Approximate values: calculated results with some random noise added.

Within approximate DFT-r2SCAN, the E_f^vac for vacancy-assisted diffusion of substitutional Mn on Ta sites in tantalum metal (Ta) (No. 229, bcc) comes to 2.69 eV.
At the approximate r²SCAN (VASP, relaxed, spin orbit: False) level, the change in electron Schottky barrier height for the antimony dopant replacing germanium at site 4 of atomic plane 4 (coordinated by 3 Ge and 1 Si) at the interface between Si₀.₅Ge₀.₅ and amorphous Ti₀.₅₀(Si,Ge)0.50, sample 3 is about -0.69 eV.
System: IrW in contact with amorphous ZrO₂ (remark: a learned potential made the glass); functional: approximate DFT-r2SCAN; unrelaxed work of adhesion: about 3.5 J/m².
For the E_bind for neutral pair from neutral constituents (positive = bound) for a defect pair of Au at a substitutional site and the Na interstitial (Au_{Si}–Naᵢ) in silicon (Si), the approximate DFT-HSE06 value is about 1.1 eV.
Property: migration barrier within the (0 0 1) plane; system: In hopping between interstitial positions in yttrium oxyfluoride (YOF) (No. 166, rhombohedral, charge state +3) (remark: r2SCAN's barrier changed by +0.36 eV from the smaller supercell to the larger, so it may not be converged in the cell's size; In r2SCAN the search met a form with two or more host atoms on other elements' sites, 3.2 eV under the path's top; The lowest form's or the saddle's largest moves, in the smaller cell and then in HSE06, add up to over 0.8 Å, so HSE06's value is less sure); approximate DFT-HSE06 value: about 3.2 eV.
At the approximate DFT-r2SCAN level, the activation energy for diffusion for Nb migration by the vacancy mechanism in Ir (Fm-3m, fcc, on Ir's site, paired with a vacancy of Ir) is about 4.7 eV.
If approximate r²SCAN+rVV10 is used for a NiAl(110) contact to ML WS₂, the resulting rigid work of separation is about 1.01 J/m².
The approximate DFT-r2SCAN prediction for the interface segregation energy E_seg with respect to bulk Ge of P in place of Ge or Si at the interface of Si0.5Ge0.5 on Ge(001) (0.78×10¹⁴ per cm²) (remark: the alloy is an ordered stand-in) is about -0.2 eV.
Q: What is the approximate r²SCAN+rVV10 with HSE06 band edges conduction band step from InSe to MoSTe for a MoSTe/InSe van der Waals heterostructure? A: 0.68 eV.
Applied to the Sr₀.₅Pb₀.₅Sn₀.₅Ti₀.₅O₃/PbTiO₃ heterojunction, pseudomorphic on PbTiO₃(001), approximate dielectric-dependent hybrid+SOC gives the valence band step from PbTiO₃ to Sr₀.₅Pb₀.₅Sn₀.₅Ti₀.₅O₃ as -0.10 eV.
According to approximate r²SCAN+rVV10, the interfacial work of separation for a hexagonal WC(112̄0)/hexagonal MoSe₂(0001) stack (remark: this method failed a lab check: work of separation) equals about 1.2 J/m².
As for a defect pair of a Ti-on-Hf substitution and the H interstitial (Ti_{Hf}–Hᵢ) in ordered Hf₀.₅Zr₀.₅O₂ (No. 7, alloy with ordered site occupancy), the E_bind for Ti_{Hf}′′ + Hᵢ′ → (Ti_{Hf}–Hᵢ)′′′ (positive = bound) with approximate DFT-HSE06 comes out at -0.2 eV.
[approximate DFT-r2SCAN] The minimum computed energy of the pair at 4.81 Å relative to the pair at its shortest separation (total charge -1) for Ca on Zr's site next to F on O's site in monoclinic ZrO2 (P21/c) is about 0.36 eV.
Approximate r²SCAN+rVV10 | a β-Co(111)/hexagonal NbN(101̄0) stack | interfacial work of separation | 2.44 J/m²
